Within ML-r2SCAN with hybrid band edges, amorphous Sc2O3 in contact with Ga2AsP (remark: a learned potential made the glass; this method failed a lab check) is found to have a conduction band step from Ga2AsP to Sc2O3 of 1.51 eV.
Sn3CuLa2Ca3Sr2 (space group #123) was studied in ML-r²SCAN, where its ΔHf equals -0.57 eV atom⁻¹.
amorphous Ni49B29Zr12Hf10 was studied in ML-r²SCAN (remark: a learned potential made the glass; the modulus is about 15% above a fully relaxed glass's), where its modulus of elasticity equals 156 GPa.
Pd(001) on top of MoSi-terminated Mo3Si(001) was studied in ML-r2SCAN+rVV10 (remark: this method failed a lab check), where its work of interfacial separation per unit area equals 4.55 J/m2.
ordered Sr0.5Ca0.5Si2Se5 (space group #64) was studied in ML-r²SCAN, where its ε_elec from r2SCAN equals 5.20.
Within ML-r²SCAN, VPd2 on a ZnTe(001) substrate is found to have an interfacial energy per unit area (γ_int) of 0.69 J/m2.
Within ML-r²SCAN, the crystalline Mo3RuN4/amorphous HfO2 interface, interfacial oxygen 7 nm⁻² (remark: a learned potential made the glass; this method failed a lab check) is found to have an effective work function of 5.46 eV.
yttrium(III) nitrate (space group #14) was studied in ML-r2SCAN+rVV10, where its electron effective mass m* equals 3.9 m₀.
Within ML-r²SCAN, Ni31O16 (space group #166) is found to have a shear elastic modulus of 62 GPa.
CrRbGe2O6 (space group #164) was studied in ML-r2SCAN+U (remark: without LO-TO splitting), where its highest phonon wavenumber at q = 0 (without LO–TO splitting) equals 837 cm⁻¹.
In0.8125Ga0.1875As0.375P0.625/In0.4375Al0.0625Ga0.5As on In0.5Al0.5As(001) was studied in ML-HSE06 with spin–orbit coupling (remark: this method failed a lab check), where its conduction band step from In0.8125Ga0.1875As0.375P0.625 to In0.4375Al0.0625Ga0.5As equals -0.07 eV.
crystalline CrNb on amorphous Al2O3 with 7 O/nm² between them was studied in ML-r²SCAN (remark: a learned potential made the glass), where its unrelaxed Wad equals 1.97 J/m2.